ML-r2SCAN predicts that Na4NBr (space group P4/mmm) has a total magnetic moment per atom of 0.000 μB/atom.
ML-r2SCAN gives As8SrGa2 (space group C2/m) a total magnetic moment per atom of 0.000 μB/atom.
ML-PBEsol gives Sr5Al2C4 (space group Cmce) a total magnetic moment per atom of 0.001 μB/atom.
ML-HSEsol predicts that Rb24SrHg7Br40 (space group I-4m2) has a total magnetic moment per atom of 0.000 μB/atom.